{"formula": "glassy Te-Nb-Ge-Al-O (cation ratio Te:Nb:Ge:Al = 63:18:12:7)", "xc": "ML-r²SCAN with HSE06's shift", "remark": "a learned potential made the glass; this method failed a lab check", "predicted Tauc gap [eV]": 3.71}
{"formula": "NdMgAl4Ga6F", "sg": "P31m", "case": "(10-10)-oriented surface", "xc": "ML-DFT-r2SCAN", "surface energy [J/m²]": 0.74}
{"formula": "scandium chromium silicide (ScCr2Si2)", "sg": "I4/mmm", "xc": "ML-DFT-r2SCAN", "bulk modulus [GPa]": 109}
{"formula": "barium cobalt oxide (Ba3Co2O9)", "sg": "R-3c", "case": "(01-12)-oriented surface", "xc": "ML-DFT-r2SCAN", "ionization potential [eV]": 5.37}
{"formula": "Pm-3m TmMg(110) on P-4m2 AlGaAs2(112) [zincblende (110)]", "xc": "ML-r²SCAN+rVV10", "remark": "this method failed a lab check", "work of separation [J/m²]": 2.20}
{"formula": "glassy Ta-Y-Hf-O (cation ratio Ta:Y:Hf = 52:36:12)", "xc": "ML-r²SCAN+rVV10", "remark": "a learned potential made the glass", "density [g/cm³]": 7.37}
{"formula": "NiIn2GeN4", "sg": "Pmn2_1", "xc": "ML-DFT-r2SCAN", "static dielectric constant": 13.6}
{"formula": "yttrium molybdate (Y2Mo3O12)", "sg": "Pba2", "case": "H interstitial defect (H_i)", "xc": "ML-DD-RSH-CAM", "remark": "further charges may be stable", "transition level above valence band (0/-1) [eV]": 6.50}
{"formula": "Cu2MgSiS4(110) (Pmn2_1) with a CaCl2(100) (Pnnm) overlayer", "xc": "ML-r²SCAN+rVV10 with HSE06 band edges", "valence offset (film less substrate) [eV]": -2.84}
{"formula": "Mg3Cu3Ir4Pd2Rh6", "sg": "I-4m2", "case": "(001) surface", "xc": "ML-DFT-r2SCAN", "work function [eV]": 4.45}
{"formula": "LaScO3/PbTiO3 heterojunction on KNbO3(001)", "xc": "an ML model of a dielectric-dependent hybrid + spin-orbit coupling", "remark": "this method failed a lab check", "hole barrier from the first layer into the second [eV]": -1.10}
{"formula": "HfCo2Ag2 intermetallic", "sg": "I4/mmm", "case": "cobalt–silver anti-site defect pair, charge: 0", "xc": "ML-DFT-r2SCAN", "energy to exchange two nearby atoms [eV]": 0.55}